Estimated by a model fitted to DFT

Crystal  Space group  Case  Theory  Result
monoclinic ZrO2  -  Ga_Zr-Zn_Zr complex  ML-estimated HSE06  binding energy of the neutral pair 1.15 eV
monoclinic HfO2  -  S-on-O substitution paired with the C-on-Hf substitution at nearest-neighbour distance  ML-HSE06  binding energy (positive if they attract) (C_Hf(0) + S_O(0) → C_Hf–S_O(0)) 2.68 eV
Si2N2O  Cmc21  nearest-neighbor pair of a F_i interstitial and K replacing a Si atom  ML-HSE06  binding energy for all-neutral constituents 2.91 eV
hafnon, HfSiO4  -  I on O's site next to In on Hf's site  ML-predicted HSE06  binding energy for I_O(+3) + In_Hf(-1) → I_O–In_Hf(+2) 1.71 eV
alpha-quartz SiO2  -  nearest-neighbor pair of interstitial H and Y on the Si site  ML-predicted HSE06  charge-neutral pair binding energy 5.91 eV
4H-SiC  P63mc  Cl in place of one Si atom next to Cl in place of one Si atom  ML-estimated HSE06  pair binding energy at total charge 0 1.86 eV
hexagonal GaN  -  Lu replacing a Ga atom beside a C atom occupying a Ga site  ML-estimated HSE06  fixed-charge binding energy for C_Ga(+1) + Lu_Ga(0) + e⁻ → C_Ga–Lu_Ga(0) 0.7 eV
β-Si3N4  -  In_Si-S_N complex  ML-HSE06  binding energy (positive if they attract) (In_Si(-1) + S_N(-1) → In_Si–S_N(-2)) -0.03 eV
molybdenite (MoS2)  P63/mmc  nearest-neighbour pair of the Ba-on-Mo substitution and a single F atom replacing S  estimated HSE06  pair binding energy (Ba_Mo(-1) + F_S(+1) → Ba_Mo–F_S(0)) 2.1 eV
rock-salt MgO  -  In in place of one Mg atom paired with a H atom at an interstitial site  estimated HSE06  binding energy (positive if they attract) (between neutral defects) 2.77 eV
diamond  -  Al at a site normally held by C immediately neighbouring O at an interstitial site  surrogate HSE06  defect-pair binding energy for Al_C(-1) + O_i(-2) → Al_C–O_i(-3) 0.01 eV
C-type Sc2O3  -  complex of tellurium at an oxygen site and an extra, interstitial hydrogen atom  ML-predicted HSE06  E_B (neutral) 0.69 eV
InGaZnO4  P2/m  Ca on Zn's site next to In on Ga's site, an ordered alloy  estimated HSE06  pair binding energy (Ca_Zn(+1) + In_Ga(0) → Ca_Zn–In_Ga(+1)) 0.02 eV
diamond cubic Si  Fd-3m  nearest-neighbour configuration of the K interstitial and the Co interstitial  ML-HSE06  neutral complex dissociation energy 0.2 eV
bulk hexagonal BN  -  complex of the Ca-on-B substitution and a single I atom replacing N at nearest-neighbour separation  estimated HSE06  binding energy (positive if they attract) (between neutral defects) 4.05 eV
rutile SnO2  P42/mnm  1NN complex of Zr at a site normally held by Sn with a single S atom replacing O  surrogate HSE06  binding energy (positive if they attract) (Fermi level at mid-gap) -0.03 eV
bixbyite In2O3  -  nearest-neighbor pair of an O atom at an interstitial site and Cd replacing an In atom  ML-HSE06  binding energy (attraction positive) for Cd_In(-1) + O_i(+1) → Cd_In–O_i(0) 0.84 eV
2H-WSe2  P63/mmc  C occupying one Se site adjacent to Li at an interstitial site  ML-HSE06  binding energy (positive if they attract) (Fermi level at the valence band's top) 0.32 eV
wurtzite ZnO  -  Ba_Zn-Ca_Zn pair  ML-HSE06  charge-neutral pair binding energy -0.03 eV
bixbyite Y2O3  -  1NN complex of a single Ca atom replacing Y with an interstitial Fe atom  ML-estimated HSE06  association energy for Ca_Y(-1) + Fe_i(0) → Ca_Y–Fe_i(-1) 0.17 eV
germanium  -  La_Ge-Fe_i pair  ML-HSE06  pair binding energy (La_Ge(-1) + Fe_i(+1) → La_Ge–Fe_i(0)) 0.64 eV
wurtzite BeO  -  substitutional Mg on the Be sublattice paired with Sb at a Be site  surrogate HSE06  association energy for Mg_Be(0) + Sb_Be(-1) → Mg_Be–Sb_Be(-1) 0.49 eV
fluorite CeO2  -  substitutional K on the Ce sublattice paired with a Ni atom at an interstitial site  surrogate HSE06  complex binding energy for total charge +2 1.45 eV
zinc-blende InP  -  As-on-In substitution with As substituting for P as its nearest neighbour  ML-predicted HSE06  binding energy (attraction positive) for As_In(+1) + As_P(0) → As_In–As_P(+1) 0.29 eV